{"formula": "R-3c LaAlO3(10-14) on I4/m Ga2Te5(101)", "xc": "ML-r2SCAN+rVV10 with HSE06 band edges", "Ev(LaAlO3) - Ev(Ga2Te5) [eV]": -2.79}
{"formula": "rhombohedral KErS2(0001) on top of cubic Si(110)", "xc": "ML-r2SCAN+rVV10 with HSE06 band edges", "remark": "4f levels left out", "Ev(KErS2) - Ev(Si) [eV]": 0.09}
{"formula": "Zn7Cu2Y3", "sg": "R-3m, rhombohedral", "xc": "ML-r2SCAN", "E_f [eV atom⁻¹]": -0.33}
{"formula": "CdCs3Cl5", "sg": "I4/mcm, tetragonal", "xc": "ML-r2SCAN+rVV10", "remark": "without LO-TO splitting", "highest phonon wavenumber at q = 0 (without LO–TO splitting) [1/cm]": 280}